Surrogate-model predictions

ML-r2SCAN predicts that P-site Si with an adjacent P vacancy carrying total charge 0 in GaP (zinc-blende) has a migration barrier of 2.74 eV. ML-predicted HSE06 predicts that the Ca_Ga substitutional defect in the first coordination shell of substitutional Zn on the In site in CuAu-I ordered InGaAs2 (P-4m2) (an ordered alloy) (remark: shallow levels aren't counted) has a distance of the 0/-1 level below the conduction band of 0.57 eV. surrogate HSE06 gives Si on La's site next to Sn on La's site in A-type La2O3 a complex binding energy, Si_La(+1) + Sn_La(-1) → Si_La–Sn_La(0) of 0.49 eV. surrogate HSE06 predicts that Br in place of one C atom paired with substitutional Ti on the Si sublattice in 4H-SiC (P63mc) has a defect-pair binding energy for Br_C(+2) + Ti_Si(0) → Br_C–Ti_Si(+2) of 1.39 eV.